Estimates for ideal, clean interfaces

When Pnma HfSi(001) covered by R-3m LiPb(11-20) is calculated with estimated r²SCAN+rVV10, the work of separation is 1.4 J/m².
When TiAl(101) in contact with spinel-type MgGa2O4(001) is calculated with estimated r²SCAN+rVV10 (remark: this method failed a lab check: a work of adhesion's change between two substrates), the work of separation is 1.3 J/m².
We ran estimated r²SCAN+rVV10 on P6/mmm HfB2(11-20) covered by Pm-3m TbZn(100) and found that its work of separation is 3.6 J/m².
When P3121 GeO2(01-11) covered by Fm-3m Co(110) is calculated with estimated r²SCAN+rVV10 (remark: this method failed a lab check: work of separation), the work of separation is 1.9 J/m².
When P-3m1 TiTe2(0001) covered by P63/mmc Os(0001) is calculated with estimated r²SCAN+rVV10, the work of separation is 1.7 J/m².
We ran estimated r²SCAN+rVV10 on Fm-3m KCl(100) covered by P4/nmm PaAs2(001) (remark: this method failed a lab check: work of separation) and found that its work of separation is 0.3 J/m².
We ran estimated r²SCAN+rVV10 on Fm-3m Th(100) covered by I4/mmm Pt2Si(101) and found that its work of separation is 3.7 J/m².
When P2/c YTaO4(001) on Fm-3m K2Pt(110) is calculated with estimated r²SCAN+rVV10, the work of separation is 0.8 J/m².
When I4/mmm Sr2ZnN2(110) covered by F-43m BN(110) is calculated with estimated r²SCAN+rVV10, the work of separation is 0.7 J/m².
When Pnnm RuAs2(101) covered by P-6m2 WN(10-10) is calculated with estimated r²SCAN+rVV10 (remark: this method failed a lab check: work of separation), the work of separation is 1.1 J/m².
We ran estimated r²SCAN+rVV10 on Cmcm ZrSi(001) on P63/mmc MoSe2(0001) (remark: this method failed a lab check: work of separation) and found that its work of separation is 0.7 J/m².
We ran estimated r²SCAN+rVV10 on F-43m InP(111)A covered by P63/mmc MoS2(0001) and found that its work of separation is 0.3 J/m².
We ran estimated r²SCAN+rVV10 on C2/m HgCdO2(11-1) covered by P21/m HfTe3(001) (remark: this method failed a lab check: work of separation) and found that its work of separation is 0.5 J/m².
When Pnma TlAgTe(101) covered by P-6m2 WC(11-20) is calculated with estimated r²SCAN+rVV10 (remark: this method failed a lab check: work of separation), the work of separation is 1.8 J/m².
When I4/mcm Ba3SiO5(001) covered by I4/mmm Mn2Au(001) is calculated with estimated r²SCAN+rVV10 (remark: this method failed a lab check: work of separation), the work of separation is 0.9 J/m².
When Fm-3m YSe(100) covered by P63/mmc AuSn(10-10) is calculated with estimated r²SCAN+rVV10, the work of separation is 1.1 J/m².